Estimated by a model fitted to DFT

Compound & Theory & Remark & Ideal work of separation [J/m^2] \\
\hline
film of HfB12(110) [Fm-3m] on AcH2(110) [Fm-3m] & ML-predicted r2SCAN+rVV10 & - & 2.2 \\
film of CaCd2P2(0001) [P-3m1] on TaON(100) [P2_1/c] & ML-predicted r2SCAN+rVV10 & - & 0.72 \\
film of TiSb2(110) [I4/mcm] on Ti(10-10) [P6_3/mmc] & ML-predicted r2SCAN+rVV10 & - & 3.23 \\
film of Zr5Si3(0001) [P6_3/mcm] on CoGa(110) [Pm-3m] & ML-predicted r2SCAN+rVV10 & - & 3.23 \\
Sc(0001) deposited on MoN-terminated MoN(11−20) (δ-MoN type) & ML-predicted r2SCAN+rVV10 & this method has passed no lab check, and failed one on pairs that react & 4.2 \\
film of W(110) [Im-3m] on LiI(110) [Fm-3m] & ML-predicted r2SCAN+rVV10 & this method failed a lab check: work of separation & 0.68 \\
Cmcm Zr3AlN(001) on P6/mmm NbB2(10-11) & ML-predicted r2SCAN+rVV10 & - & 3.29 \\
film of La2O3(110) [Ia-3] on YScO3(001) [Pnma] & ML-predicted r2SCAN+rVV10 & - & 1.69 \\
film of PbTiO3(210) [P4mm] on Rb2Te(110) [Fm-3m] & ML-predicted r2SCAN+rVV10 & - & 0.83 \\
Cmcm CaAg(010) on R-3m Ba2NF(01-12) & ML-predicted r2SCAN+rVV10 & this method failed a lab check: work of separation & 0.68 \\
Fdd2 Sr3P4(110) on I-42d CdSnP2(100) & ML-predicted r2SCAN+rVV10 & - & 1.01 \\
film of MoTe2(0001) [P6_3/mmc] on 6H SiC(0001)B & ML-predicted r2SCAN+rVV10 & - & 0.69 \\
film of MnAl(201) [P4/mmm] on ZnS(110) [F-43m] & ML-predicted r2SCAN+rVV10 & this method failed a lab check: work of separation & 1.22 \\
Pm-3m LaPb3(111) on Pnma SrY2O4(100) & ML-predicted r2SCAN+rVV10 & this method failed a lab check: work of separation & 0.76 \\
film of Er(10-10) [P6_3/mmc] on BaMoO3(110) [Pm-3m] & ML-predicted r2SCAN+rVV10 & - & 3.2 \\
Cu(111) on C-ended Ti3AlC(001) (antiperovskite structure) & ML-predicted r2SCAN+rVV10 & this method has passed no lab check, and failed one on pairs that react & 2.84 \\
P63/mmc VP(10-10) on P63mc BeO(10-10) & ML-predicted r2SCAN+rVV10 & this method failed a lab check: work of separation & 0.4 \\
Fm-3m CoSi2(110) on P63/mmc LiO(10-10) & ML-predicted r2SCAN+rVV10 & this method failed a lab check: work of separation & 0.76 \\
film of Ba2ZrO4(001) [I4/mmm] on AlAs(110) [F-43m] & ML-predicted r2SCAN+rVV10 & - & 0.66 \\
Au(111) deposited on SiO2(101) (α-cristobalite structure) & ML-predicted r2SCAN+rVV10 & this method failed a lab check: a work of adhesion's change between two substrates & 0.34 \\
film of TbMg(110) [Pm-3m] on NaCl(100) [Fm-3m] & ML-predicted r2SCAN+rVV10 & this method failed a lab check: work of separation & 0.34 \\
W(110) deposited on NbN(001) (rock salt type) & ML-predicted r2SCAN+rVV10 & this method has passed no lab check, and failed one on pairs that react & 3.45 \\
Fm-3m NiSi2(110) on R-3m GeSb2Te4(0001) & ML-predicted r2SCAN+rVV10 & this method failed a lab check: work of separation & 0.46 \\
film of Nb2B3(010) [Cmcm] on Ag2F(10-10) [P-3m1] & ML-predicted r2SCAN+rVV10 & - & 3.13 \\